Estimates for ideal, clean interfaces

hexagonal Ti5Si3(10-10)/cubic MgS(100) junction by ML-predicted r²SCAN+rVV10 (remark: this method failed a lab check: work of separation) → work of separation 1.71 J/m²
NaCl-type ThGe(100)/ZrSi2-type HfGe2(010) junction by ML-predicted r²SCAN+rVV10 → work of separation 1.95 J/m²
rutile RuO2(100)/tetragonal ZnSiAs2(110) junction by ML-predicted r²SCAN+rVV10 (remark: this method failed a lab check: work of separation) → work of separation 1.72 J/m²
TiSi2(001) [Fddd]/rhombohedral Sr3P2O8(0001) junction by ML-predicted r²SCAN+rVV10 (remark: this method failed a lab check: work of separation) → work of separation 0.62 J/m²
Pmmn TaNi3(010) on Immm V3B4(112) by ML-predicted r²SCAN+rVV10 → work of separation 4.8 J/m²
fluorite-type NiSi2(111)/cubic AcH2(111) junction by ML-predicted r²SCAN+rVV10 → work of separation 1.72 J/m²
cubic Co2MnGa(110)/cubic Nb3Al2C(110) junction by ML-predicted r²SCAN+rVV10 → work of separation 3.87 J/m²
CsCl-type YbPd(110)/cubic Lu2Ti2O7(110) junction by ML-predicted r²SCAN+rVV10 (remark: this method failed a lab check: work of separation) → work of separation 1.53 J/m²
cubic Rb2Se(111)/P-AuBr(001) junction by ML-predicted r²SCAN+rVV10 → work of separation 0.24 J/m²
hexagonal Co(10-10)/C49 ZrSi2(021) junction by ML-predicted r²SCAN+rVV10 → work of separation 3.62 J/m²
tetragonal TiAlN2(001) [rock salt (100)]/monoclinic As2Te3(001) junction by ML-predicted r²SCAN+rVV10 (remark: this method failed a lab check: work of separation) → work of separation 1.47 J/m²
NiAl(110) bonded to ZrSi(210) by ML-predicted r²SCAN+rVV10 (remark: this method has passed no lab check, and failed one on pairs that react) → work of separation 2.8 J/m²
tetragonal SrHCl(001)/layered LiNbO2(0001) junction by ML-predicted r²SCAN+rVV10 → work of separation 0.26 J/m²
P-6m2 MoP(10-10) on F-43m CdTe(111)A by ML-predicted r²SCAN+rVV10 (remark: this method failed a lab check: work of separation) → work of separation 0.65 J/m²
Os(0001) on LaGaO3(120) (orthorhombic perovskite structure) by ML-predicted r²SCAN+rVV10 (remark: this method failed a lab check: a work of adhesion's change between two substrates) → work of separation 1.46 J/m²
cubic YPd3(100)/trigonal Ti2O(01-11) junction by ML-predicted r²SCAN+rVV10 → work of separation 3.6 J/m²
Zn(0001) bonded to WO3(010) by ML-predicted r²SCAN+rVV10 (remark: this method failed a lab check: a work of adhesion's change between two substrates) → work of separation 0.58 J/m²
Cmcm YSi(010) on Fm-3m Al(100) by ML-predicted r²SCAN+rVV10 → work of separation 1.82 J/m²
tetragonal LaOBr(001)/orthorhombic CaNb2O4(100) junction by ML-predicted r²SCAN+rVV10 → work of separation 0.56 J/m²
tetragonal SnF4(001)/cubic TiNiSn(110) junction by ML-predicted r²SCAN+rVV10 → work of separation 1.22 J/m²
tetragonal CdZnTe2(112) [zincblende (110)]/tetragonal MgF2(110) junction by ML-predicted r²SCAN+rVV10 → work of separation 0.53 J/m²
tetragonal MgF2(100)/tetragonal LuPO4(110) junction by ML-predicted r²SCAN+rVV10 → work of separation 1.64 J/m²
Fm-3m Co(100) on Pm-3m TaIr3(111) by ML-predicted r²SCAN+rVV10 → work of separation 4.56 J/m²
trigonal Co2AlSi2(0001)/hexagonal Cd(0001) junction by ML-predicted r²SCAN+rVV10 → work of separation 1.34 J/m²
Pbca HfO2(001) on Fm-3m PbS(110) by ML-predicted r²SCAN+rVV10 → work of separation 0.55 J/m²
cubic Sc4C3(110)/rock-salt LiI(110) junction by ML-predicted r²SCAN+rVV10 → work of separation 1.28 J/m²
Ibam SiSe2(010) on R-3m CuCrO2(1-102) by ML-predicted r²SCAN+rVV10 → work of separation 0.46 J/m²
C15 ZrW2(110)/cubic ZrMo2(110) junction by ML-predicted r²SCAN+rVV10 → work of separation 6.77 J/m²
orthorhombic CaNb2O4(010)/orthorhombic Ag2SeO4(001) junction by ML-predicted r²SCAN+rVV10 → work of separation 1.38 J/m²
orthorhombic YGe(111)/tetragonal SnO(001) junction by ML-predicted r²SCAN+rVV10 (remark: this method failed a lab check: work of separation) → work of separation 0.61 J/m²
Na(110) bonded to HfGeO4(001) by ML-predicted r²SCAN+rVV10 (remark: this method failed a lab check: a work of adhesion's change between two substrates) → work of separation 1.62 J/m²
Pnma Ba3GeO(010) on Fm-3m TbN(100) by ML-predicted r²SCAN+rVV10 → work of separation 0.77 J/m²